# Output of a DFT surrogate for real and hypothetical materials (not calculations)

With ML-r²SCAN+rVV10, we obtain for hexagonal Pr(0001) on top of hexagonal Ti(0001), coincidence cell 2 a contact potential of -1.31 eV.
Calculations on tetragonal Ta5Ge3(110) on top of tetragonal YB4(100) with ML-r²SCAN+rVV10 yield a contact potential of 0.30 eV.
With ML-r²SCAN+rVV10, we obtain for monoclinic NbSb2(001) on top of cubic HfN(100) a contact potential of 1.70 eV.
With ML-r²SCAN+rVV10, we obtain for P4/nmm InBi(001) on P-62m Pt2Ge(10-10) a contact potential of -0.73 eV.
With ML-r²SCAN+rVV10, we obtain for rhombohedral Y2C(0001) on top of cubic ScS(100), coincidence cell 2 a contact potential of 1.23 eV.
With ML-r²SCAN+rVV10, we obtain for hexagonal Ti2AlN(0001) on top of rhombohedral SrSn2As2(0001) a contact potential of 1.04 eV.
With ML-r²SCAN+rVV10, we obtain for orthorhombic TaNi3(010) on top of trigonal Co2AlSi2(01-11), coincidence cell 2 a contact potential of 0.02 eV.
With ML-r²SCAN+rVV10, we obtain for cubic Mo(100) on top of cubic YbIn(110) a contact potential of 0.30 eV.
Calculations on Fd-3m LaNi2(100) on Fddd TiGe2(010) with ML-r²SCAN+rVV10 yield a contact potential of -1.40 eV.
With ML-r²SCAN+rVV10, we obtain for cubic Co2FeGa(111) on top of tetragonal NbRu(111) a contact potential of -0.21 eV.
With ML-r²SCAN+rVV10, we obtain for Fm-3m ThP(100) on P4/mmm TaRu(110) a contact potential of -1.79 eV.
Calculations on rhombohedral Bi(0001) on top of hexagonal Zr5Si3(10-10) with ML-r²SCAN+rVV10 yield a contact potential of 0.67 eV.
With ML-r²SCAN+rVV10, we obtain for cubic LaTe(100) on top of cubic Ac(100), coincidence cell 4 a contact potential of 0.04 eV.
With ML-r²SCAN+rVV10, we obtain for cubic FeRh(100) on top of cubic PdSb2(100) a contact potential of -0.50 eV.
Calculations on cubic CuS2(100) on top of hexagonal Ho(10-10) with ML-r²SCAN+rVV10 yield a contact potential of 1.82 eV.
Calculations on tetragonal TaNi2(112) on top of cubic Ag(110) with ML-r²SCAN+rVV10 yield a contact potential of 0.35 eV.
With ML-r²SCAN+rVV10, we obtain for cubic TiN(100) on top of hexagonal Zr5Al3C(10-10) a contact potential of -1.82 eV.
With ML-r²SCAN+rVV10, we obtain for cubic AuZn(111) on top of hexagonal Re(0001) a contact potential of -0.42 eV.
With ML-r²SCAN+rVV10, we obtain for cubic MgPd(110) on top of hexagonal Tm(0001) a contact potential of 0.77 eV.
Calculations on cubic MgCu2(100) on top of cubic Cu(111) with ML-r²SCAN+rVV10 yield a contact potential of -0.63 eV.
With ML-r²SCAN+rVV10, we obtain for hexagonal WC(11-20) on top of tetragonal MoO2(101) a contact potential of 1.15 eV.
Calculations on tetragonal MnPt(001) on top of tetragonal Nb3Si2(110), coincidence cell 2 with ML-r²SCAN+rVV10 yield a contact potential of 0.22 eV.
With ML-r²SCAN+rVV10, we obtain for cubic PdSb2(111) on top of TaN(10-10) (P-62m) a contact potential of 0.64 eV.
Calculations on cubic LaMg(100) on top of cubic CuS2(100) with ML-r²SCAN+rVV10 yield a contact potential of -2.81 eV.
With ML-r²SCAN+rVV10, we obtain for cubic PdCu3(100) on top of monoclinic Ta6S(100) a contact potential of 0.86 eV.
With ML-r²SCAN+rVV10, we obtain for rhombohedral Y2C(0001) on top of cubic ZrB12(100) a contact potential of -0.95 eV.
With ML-r²SCAN+rVV10, we obtain for hexagonal Nb3Te4(10-10) on top of orthorhombic PtSi(011), coincidence cell 4 a contact potential of -1.45 eV.
With ML-r²SCAN+rVV10, we obtain for P63/mmc Tl(0001) on Pm-3m Ni3Si(111) a contact potential of -1.49 eV.
Calculations on cubic Sc3InN(100) on top of tetragonal TaP(001), coincidence cell 2 with ML-r²SCAN+rVV10 yield a contact potential of -1.09 eV.
Calculations on cubic ZrB12(100) on top of hexagonal HfB2(0001), coincidence cell 2 with ML-r²SCAN+rVV10 yield a contact potential of -0.23 eV.
With ML-r²SCAN+rVV10, we obtain for tetragonal La2BiO2(101) on top of hexagonal Ru(10-11) a contact potential of -2.00 eV.
With ML-r²SCAN+rVV10, we obtain for hexagonal Os(0001) on top of cubic YPt3(111) a contact potential of 0.98 eV.